# Values estimated by a neural network for possibly hypothetical materials (not calculations)

formula & functional & remark & formation energy [eV/atom] \\
\hline
amorphous Ge22Ga7Si5Se66 & ML-r2SCAN+D3 & a learned potential made the glass & -0.27 \\
amorphous Se0.58Te0.28As0.14 & ML-r2SCAN+D3 & a learned potential made the glass & 0.06 \\
amorphous Sb0.84Si0.12Te0.04 & ML-r2SCAN+D3 & a learned potential made the glass & 0.04 \\
amorphous As0.42S0.41Ge0.17 & ML-r2SCAN+D3 & a learned potential made the glass & -0.07 \\
amorphous silicon scandium oxynitride (Sc/(Si+Sc) = 0.38, N/(N+O) = 0.08) & ML-r2SCAN meta-GGA & a learned potential made the glass & -3.01 \\
amorphous S0.49Se0.39As0.12 & ML-r2SCAN+D3 & a learned potential made the glass & 0.06 \\
amorphous silicon lanthanum aluminum oxynitride (La/(Si+La+Al) = 0.32, Al/(Si+La+Al) = 0.27, N/(N+O) = 0.23) & ML-r2SCAN meta-GGA & a learned potential made the glass & -2.79 \\
amorphous Si64Ta28La8 oxynitride with 16% N & ML-r2SCAN meta-GGA & a learned potential made the glass & -2.63 \\
amorphous As10Te90 & ML-r2SCAN+D3 & a learned potential made the glass & 0.12 \\
amorphous silicon magnesium oxynitride (Mg/(Si+Mg) = 0.22, N/(N+O) = 0.24) & ML-r2SCAN meta-GGA & a learned potential made the glass & -2.40 \\
amorphous Se0.82As0.15Si0.03 & ML-r2SCAN+D3 & a learned potential made the glass & 0.01 \\
amorphous Si0.88Mg0.12O1.88 & ML-r2SCAN meta-GGA & a learned potential made the glass & -2.91 \\